Predictions of a model fitted to DFT for possibly hypothetical materials

Diffusion of interstitial Y in LaYV6O18 (space group P21/m) (ion charge: 3, path: the easiest) was studied in ML-HSE06 on a learned potential's paths, where its diffusion barrier equals 2.04 eV.